# Approximate values from a learned model for materials that may not exist (not calculations)

With ML-r²SCAN+rVV10, we obtain for the CrOCl bilayer (remark: this method failed a lab check) a separation work of 0.24 J/m2.

Calculations on phosphorus substituting for germanium (PGe) in monoclinic ordered Ge0.3125Si0.6875 in Cm, #8 with ML-HSE06 (remark: further charges may be stable) yield a (0/+) CTL above the VBM of 1.0 eV.

With ML-r²SCAN, we obtain for crystalline Tl3Ni on amorphous ZrO2 (remark: a learned potential made the glass) a work of separation W_sep without relaxation of 0.3 J/m2.

With ML-r²SCAN+rVV10 with HSE06 band edges, we obtain for SrSb2O6(11-20) [P-31m] with an Ir2P(110) [Fm-3m] overlayer (remark: this method failed a lab check) an Ec − EF at the interface of 1.4 eV.

Calculations on the (010) surface of CaNb2O6 in Pbcn with ML-r²SCAN yield an E_vac − E_VBM of 7.8 eV.

Calculations on Si3Ge(210) [P-4m2] [diamond structure (310)]/SrS(100) [Fm-3m] with ML-r²SCAN+rVV10 with HSE06 band edges yield a valence band offset (Si3Ge relative to SrS) of 2.2 eV.

With ML-r²SCAN, we obtain for rhombohedral Fr3(B12H12)Br in R-3m, #166 a CBM effective mass of 0.4 mₑ.

With ML-r²SCAN with HSE06 band edges, we obtain for F vacancy in CaF2 in Pnma (in the growth that favours it most) (remark: further charges may be stable) a defect formation energy with EF halfway between the VBM and CBM of -1.6 eV.

Calculations on tetragonal BaWO4 in I41/amd, #141 with ML-HSE06 yield a high-frequency dielectric constant of 2.8.

With ML-r²SCAN, we obtain for melt-quenched amorphous Nb0.67La0.26Hf0.07O2.205 (remark: a learned potential made the glass) a DC dielectric constant of 23.

With ML-r²SCAN, we obtain for a (101)-oriented tetragonal PbTi13N13 surface in P4/nmm, #129 a WF of 3.3 eV.

Calculations on tetragonal Na5V2As3O3F24 in P42/nnm, #134 with ML-r²SCAN yield a shear modulus of 12 GPa.

Calculations on a (211)-oriented tetragonal ZrZnAs2 surface in P4/mmm, #123 with ML-r²SCAN yield a WF of 4.5 eV.

With ML-r²SCAN, we obtain for orthorhombic Mg3GeBr2 in Cmce, #64 a high-frequency dielectric constant of 5.8.

With ML-r²SCAN, we obtain for cubic NbGa3C6 in Pm-3m, #221 a plasma energy of 4.4 eV.

With ML-r²SCAN with HSE06 band edges, we obtain for a MgIr2 contact on diamond(001) (remark: this method failed a lab check) an Ec − EF at the interface of 4.3 eV.

With ML-r²SCAN+rVV10, we obtain for Li(110) bonded to rock salt-type VN(110) (remark: this method failed a lab check) a work of interfacial separation per unit area of 2.6 J/m2.

With ML-r²SCAN+D3, we obtain for melt-quenched amorphous Ge39S30Sb31 (remark: a learned potential made the glass) an energy of formation (E_form) of 0.0 eV per atom.

Calculations on a GaOs gate electrode on a-HfSiO4 with ML-r²SCAN (remark: a learned potential made the glass; this method failed a lab check) yield an effective gate work function φm,eff of 4.3 eV.

With ML-r²SCAN, we obtain for Zr2Mn2C3 in P3m1 an intrinsic resistivity at 300 K of 67 μΩ cm.

With ML-r²SCAN+rVV10, we obtain for hexagonal MgGeN2 in P63/mmc, #194 an estimated band-gap energy of 2.3 eV.

With ML-r²SCAN, we obtain for tetragonal Pd5CuHg3 in I4mm, #107 a K0 of 141 GPa.

Calculations on triclinic BaAg3Sn5Sb3Te9S3 in P1, #1 with ML-r²SCAN+rVV10 yield a mh* of 0.4 mₑ.

Calculations on tetragonal Ag6CuCl8 in I4/mmm, #139 with ML-r²SCAN yield a CBM effective mass of 7 mₑ.

With ML-r²SCAN, we obtain for cubic YbGd3H8 in Fm-3m, #225 a K0 of 73 GPa.

With ML-r²SCAN, we obtain for a TaB2 contact on 6H-SiC(0001) a specific interfacial energy of 1.3 J/m2.

With ML-r²SCAN, we obtain for tetragonal MgSnN2 in I-42d, #122 a total (electronic + ionic) dielectric constant of 10.

Calculations on melt-quenched amorphous Ge26Se51Te23 with ML-r²SCAN (remark: a learned potential made the glass) yield a DC dielectric constant of 11.

With ML-r²SCAN, we obtain for orthorhombic La6In5Sb in Immm, #71 a plasma energy of 2.7 eV.

Calculations on an AuSn contact on AlP(001) with ML-r²SCAN yield a specific interfacial energy of 0.8 J/m2.

With an ML model of a learned potential, we obtain for melt-quenched amorphous Sb13Se41Te46 a mass density (ρ) of 5.4 g cm⁻³.

With ML-r²SCAN+rVV10, we obtain for La4Ti3O12(0001) [R-3] deposited on CaAl4O7(100) [C2/c] (remark: this method failed a lab check) an interface separation energy of 1.5 J/m2.